Values estimated by a neural network for possibly hypothetical materials.

Calculations on MnFeIn2O6 (Pnma) with ML-r2SCAN+U yield a VB1–VB2 splitting in the spin channel of the VBM of 0.053 eV.